Properties predicted by machine learning (not calculations)

## junction between In0.625Ga0.375As and AlAs0.6875P0.3125 grown on GaAs(001)
ML-HSE06 with spin–orbit coupling results
remark: this method failed a lab check
conduction band offset E_c(second layer) − E_c(first layer): 0.46 eV

## junction between Cd0.625Mg0.375Se and GaAs grown on GaAs(001)
ML-HSE06 with spin–orbit coupling results
remark: this method failed a lab check
conduction band offset E_c(second layer) − E_c(first layer): 0.24 eV

## In0.875Ga0.125As/In0.6875Al0.3125As on In0.0625Al0.9375Sb(110)
ML-HSE06 with spin–orbit coupling results
remark: this method failed a lab check
conduction band offset E_c(second layer) − E_c(first layer): 0.32 eV

## junction between Al0.6875Ga0.3125As0.3125Sb0.6875 and In0.875Al0.125P grown on In0.5Al0.5Sb(001)
ML-HSE06 with spin–orbit coupling results
remark: this method failed a lab check
conduction band offset E_c(second layer) − E_c(first layer): -0.56 eV